Surrogate-model predictions

With estimated HSE06, we obtain for the Si monovacancy and C on the O sublattice on neighbouring sites in α-quartz SiO2 (remark: shallow levels aren't counted) a location of ε(+1/0) above the valence band edge of 3.84 eV.
With ML-predicted HSE06, we obtain for an empty Zr lattice site adjacent to Y occupying one Zr site in Hf0.5Zr0.5O2 in hafnia's polar orthorhombic form, with Hf and Zr in alternate (001) planes (remark: shallow levels aren't counted) a location of ε(-1/-2) above the valence band edge of 1.81 eV.
Calculations on a complex of a S_O substitution and Sr on the Ga site in beta-Ga2O3 (space group C2/m) with surrogate HSE06 (remark: shallow levels aren't counted) yield a transition level above valence band (+3/+1) of 1.69 eV.
Calculations on a single Ti atom replacing Zr as a nearest neighbour of the Ni-on-Zr substitution in monoclinic ZrO2 with ML-predicted HSE06 (remark: shallow levels aren't counted) yield a E(-1/-2) − E_VBM of 1.66 eV.
Calculations on the La_Al-P_Al pair in alpha-Al2O3 with ML-predicted HSE06 (remark: shallow levels aren't counted) yield a transition level above valence band (+3/+2) of 0.14 eV.
Calculations on a defect pair of substitutional tellurium and a vanadium interstitial in Si with surrogate HSE (remark: shallow levels aren't counted) yield a transition level above valence band (+2/+1) of 0.3 eV.
With estimated HSE06, we obtain for Cl on N's site next to interstitial Mn in hexagonal BN (remark: shallow levels aren't counted) a transition level above valence band (+2/+1) of 2.07 eV.
With ML-estimated HSE06, we obtain for a complex of substitutional B on the Hf sublattice and a Nb atom occupying a Hf site in monoclinic HfO2 (remark: shallow levels aren't counted) a transition level above valence band (-1/-2) of 4.65 eV.
Calculations on the nearest-neighbour configuration of a single Al vacancy and Cl substituting for N in 2H-AlN with estimated HSE06 (remark: shallow levels aren't counted) yield a ε(-1/-2) referenced to the valence band edge of 5.46 eV.
With ML-HSE06, we obtain for one Be atom in an interstitial position directly beside an extra Co atom between lattice sites in sinoite (Si2N2O) (remark: shallow levels aren't counted) a thermodynamic +1/-1 level above the valence band of 5.04 eV.
With surrogate HSE06, we obtain for Cl at a site normally held by As in the first coordination shell of As at a site normally held by B in zinc-blende BAs (remark: shallow levels aren't counted) a position of the +2/+1 level above the VBM of 0.75 eV.
With ML-estimated HSE06, we obtain for interstitial Ni and interstitial Mn side by side in cubic ZnS (remark: shallow levels aren't counted) a thermodynamic charge transition level (0/-1) from the valence band of 3.22 eV.
With estimated HSE06, we obtain for a nearest-neighbor pair of hydrogen substituting for silicon and boron at a carbon site in 3C-SiC (remark: shallow levels aren't counted) a ε(-1/-2) referenced to the valence band edge of 1.88 eV.
Calculations on the Sc_C substitutional defect next to an interstitial Co atom in C (space group Fd-3m) with ML-predicted HSE06 (remark: shallow levels aren't counted) yield a transition level above valence band (0/-1) of 4.97 eV.
With ML-estimated HSE06, we obtain for La on Ga's site next to Na on In's site in InGaZnO4 (space group P2/m) (an ordered alloy) (remark: shallow levels aren't counted) a -1/-2 level relative to the VBM of 1.12 eV.
Calculations on interstitial beryllium next to a Co_i interstitial in A-type La2O3 with ML-estimated HSE06 (remark: shallow levels aren't counted) yield a +4/+3 thermodynamic level (from VBM) of 2.08 eV.